Approximate values from a learned model for known or invented materials.

ML-r2SCAN meta-GGA run on MnFeP [No. 62], (112) slab finished: work function = 4.42 eV
ML-r2SCAN meta-GGA run on Ti3Rh2Si2 [No. 65], (170) slab finished: work function = 4.32 eV
ML-r2SCAN meta-GGA run on Ho4BTe3 [No. 166], (01-18) slab finished: work function = 3.20 eV
ML-r2SCAN meta-GGA run on Mn2Co2Al3 [I4/mmm], (110) surface finished: work function = 4.71 eV
ML-r2SCAN meta-GGA run on AsPd5 [No. 65], (131) slab finished: work function = 4.97 eV
ML-r2SCAN meta-GGA run on RuCu5Zn6 [No. 71], (001) slab finished: work function = 4.52 eV
ML-r2SCAN meta-GGA run on BaIr5B3 [No. 8], (110) slab finished: work function = 2.84 eV
ML-r2SCAN meta-GGA run on Na2La3ZrSc4Ta8 [I4/mmm], (001) surface finished: work function = 2.56 eV